Machine-learning estimates, not calculations

At the ML-HSE06 level, a complex of substitutional As on the O sublattice and Te substituting for O in rutile GeO2 (P42/mnm) (remark: shallow levels aren't counted) shows a depth of the +7/+5 level below the CBM of 3.68 eV.
According to surrogate HSE06, a complex of Hf in place of one Zr atom and a Te atom occupying an O site in monoclinic ZrO2 (remark: shallow levels aren't counted) has an energy of the 0/-1 transition below the conduction band bottom of 0.17 eV.
According to ML-predicted HSE06, aluminum in place of one hafnium atom paired with boron replacing a hafnium atom in baddeleyite-type HfO2 (remark: shallow levels aren't counted) has a distance of the -3/-4 level below the conduction band of 0.14 eV.
At the surrogate HSE06 level, a N_i interstitial beside a rhenium atom occupying a lanthanum site in rhombohedral LaAlO3 (remark: shallow levels aren't counted) shows a CBM-referenced depth of ε(+7/+6) of 5.19 eV.
According to ML-predicted HSE06, the P_N-N_i complex in wurtzite AlN (remark: shallow levels aren't counted) has a ε(-1/-3) measured down from the conduction band edge of 0.54 eV.
According to ML-HSE06, Ga on the Zn site paired with Ti on the Zn site in zinc-blende ZnTe (remark: shallow levels aren't counted) has a charge transition level (+2/+1) below the conduction band minimum of 1.76 eV.
According to ML-estimated HSE06, Se at a site normally held by O as a nearest neighbour of Ta occupying one Al site in α-Al2O3 (remark: shallow levels aren't counted) has a transition level below conduction band (0/-1) of 0.95 eV.
At the ML-predicted HSE06 level, an extra, interstitial K atom beside Ta replacing a Hf atom in HfZrO4 (Pc) (an ordered alloy) (remark: shallow levels aren't counted) shows a CBM-referenced depth of ε(-3/-4) of 0.19 eV.
According to ML-estimated HSE06, the Si_Zn-C_i complex in wurtzite ZnO (remark: shallow levels aren't counted) has a +2/+1 level below the conduction band minimum of 0.07 eV.
According to ML-estimated HSE06, the O interstitial adjacent to the Pd_Ge substitutional defect in germanium (remark: shallow levels aren't counted) has a charge transition level (0/-1) below the conduction band minimum of 0.29 eV.
At the surrogate HSE06 level, Cu at an interstitial site next to H at an interstitial site in hexagonal La2O3 (remark: shallow levels aren't counted) shows a 0/-2 level below the conduction band minimum of 0.6 eV.
At the ML-HSE06 level, a N_i interstitial beside an extra, interstitial Li atom in cubic BN (remark: shallow levels aren't counted) shows a transition level below conduction band (+1/0) of 3.9 eV.
According to surrogate HSE06, a vacancy left by a missing Zn atom with the W_Zn substitutional defect as its nearest neighbour in zinc-blende ZnSe (F-43m) (remark: shallow levels aren't counted) has a 0/-1 transition level relative to the CBM (downward) of 0.63 eV.
At the ML-predicted HSE06 level, the nearest-neighbour pair of the K_Ga substitutional defect and Li at an interstitial site in β-Ga2O3 (remark: shallow levels aren't counted) shows a ε(+1/0) measured down from the conduction band edge of 3.07 eV.
According to ML-HSE06, a nearest-neighbor pair of S in place of one Si atom and a Ga atom occupying a C site in 4H-SiC (P63mc) (remark: shallow levels aren't counted) has a +2/+1 level below the conduction band minimum of 2.93 eV.
At the estimated HSE06 level, Sc on Y's site next to Si on Y's site in cubic Y2O3 (remark: shallow levels aren't counted) shows a transition level below conduction band (+2/+1) of 4.92 eV.
At the ML-predicted HSE06 level, P on Mo's site next to Sr on Mo's site in 2H-MoS2 (remark: shallow levels aren't counted) shows a transition level below conduction band (-1/-2) of 0.6 eV.
At the estimated HSE06 level, Mn substituting for W paired with Mo replacing a W atom in bulk 2H-WS2 (remark: shallow levels aren't counted) shows a E_C − ε(+1/0) of 1.19 eV.